Provenance: each value below was estimated by a machine-learned model emulating the named method, and none was calculated or measured. Some random noise has been added.

Estimated neutral-state binding energy for SiGe, ordered as zinc blende (the real alloy is random) with Se occupying one Ge site sitting right next to the Mg-on-Ge substitution (ML-predicted HSE06): 2.05 eV.
In ML-predicted HSE06, the association energy (energy released on pairing, with all species neutral) associated with the B interstitial with Zr at a site normally held by Zn as its nearest neighbour in wurtzite ZnO is about 0.18 eV.
According to ML-predicted r2SCAN, the segregation energy (best interface site versus semiconductor bulk, negative values favour pile-up) for Se at a site normally held by Si sitting between the Ta3Sn (relaxed from COD 4123983) film and the Si(111) surface (remark: an idealized interface) equals about -2.23 eV.
For one Se atom in place of a host Si atom located at the Si(110)/HfMo2 boundary (remark: an idealized interface), the bulk-to-interface transfer energy (dopant energy at the best interface site minus that in the semiconductor) at the ML-predicted r2SCAN level of theory is -2.42 eV.
For the relaxed separation work (lower of the values for leaving the impurity on the film or on the substrate) of the Sb(0001)/Si-ended W5Si3-type W5Si3(110) junction incorporating Cl impurities at 6.7e14 cm⁻² (remark: not checked against measurements), ML-predicted r2SCAN yields 0.1 J/m².
With exchange and correlation described by ML-predicted r2SCAN, the relaxed interfacial work of separation for Pb(111) on Zr-ended Zr2SnC(0001) (211 MAX structure) with Cl at 0.43 monolayer coverage where the two meet (remark: not checked against measurements) is 0.9 J/m2.
The ML-predicted r2SCAN value of the impurity-modified work of separation for the Mg(0001)-on-W-ended tungsten carbide-type WC(0001) interface carrying 9.1 atoms of S per square nanometre (remark: not checked against measurements) is about 0.47 J/m².
In ML-predicted HSE06, the defect-defect binding energy associated with the 1NN complex of an extra N atom on the monolayer with an adsorbed Ru atom in monolayer MoS2 (remark: all defects neutral) is about 3.4 eV.
Estimated segregation energy (dopant energy at the best interface site minus that inside the semiconductor) for the HfGe/Si(110) heterointerface hosting substitutional Sb (remark: an idealized interface) (ML-predicted r2SCAN): -1.0 eV.
Within ML-predicted r2SCAN, the segregation energy per atom (most stable interface position minus a position inside the semiconductor) for N at an interstitial site at the boundary between Si(001) and a film of amorphous Al2Ti2O7 (remark: an idealized interface; a learned potential made the glass) comes to -1.1 eV.
Evaluating the pair binding energy (energy of the isolated neutral defects minus that of the neutral pair) for the S_Ge substitutional defect directly beside S on the Ge sublattice in Ge with ML-predicted HSE06 gives 2.0 eV.
For reference, the ML-predicted r2SCAN+rVV10 relaxed film-substrate work of separation for CaO(110) (rock salt structure) coated with Cd(0001), with 2.7 atoms of B per square nanometre at the boundary (remark: this method failed a lab check: a work of adhesion's change between two substrates) is 1.3 J/m².
Our ML-predicted HSE06 estimate of the neutral complex binding energy for Si substituting for Se as a nearest neighbour of a single Ni interstitial in zinc-blende ZnSe is 3.3 eV.
The ML-predicted HSE06 result for the defect-pair binding energy (all species neutral, positive for attraction) of a single Ge atom replacing Zr immediately neighbouring N on the O sublattice in ZrO2 is about 0.39 eV.
